# Machine-learning estimates for real and hypothetical materials

When Y6RhZn (I4/mmm) is calculated with ML-DFT (r2SCAN), the formation energy is -0.28 eV atom⁻¹.
We ran ML-DFT (r2SCAN) on the (201) surface of GeCu (P2₁3, no. 198) and found that its WF is 4.59 eV.
When Fe migration by the interstitial mechanism in FeIr8 (I4/mmm) (path: the easiest) is calculated with ML-r2SCAN on a learned potential's paths, the activation barrier for hopping is 1.16 eV.
When the point defect Li_Mg in calcium magnesium pyrophosphate (P1̄, no. 2) is calculated with ML-r2SCAN with HSE06 band edges (remark: further charges may be stable), the acceptor ionization energy (0/−) is 1.78 eV.
We ran ML-r2SCAN+rVV10 on the ZrSiS–ML BiOCl interface and found that its unrelaxed interfacial cleavage energy is 0.23 J/m^2.
We ran ML-r2SCAN+rVV10 on a neutral S vacancy in AuInS (P21/c) (S-rich) and found that its ΔEf is 2.56 eV.
When TiO₂ (101) (anatase structure) covered by Os (0001) is calculated with ML-r2SCAN+rVV10 (remark: this method failed a lab check), the work of separation (WoS) is 1.16 J/m^2.
We ran ML-DFT (r2SCAN) on La3Ge on amorphous HfO2 (remark: a learned potential made the glass) and found that its work of separation with slabs frozen at the interface geometry is 3.11 J/m^2.
When Zn on Te's site in ZnTeO4 (P2/c) (in the growth that favours it most) is calculated with ML-r2SCAN with HSE06 band edges (remark: further charges may be stable), the formation energy (EF = Eg/2) is 6.17 eV.
When a GdSi/4H-SiC (0001) stack is calculated with ML-DFT (r2SCAN), the interface energy per unit area is 1.94 J/m^2.
When Ga₅Ru₃Sm₂ (I4̄3m, no. 217) is calculated with ML-DFT (r2SCAN), the plasma frequency ωp is 2.06 eV.
We ran ML-DFT (r2SCAN) on the (100) surface of PdYSb (F4̄3m, no. 216) (from the bulk band edges) and found that its ionization potential (IP) is 3.61 eV.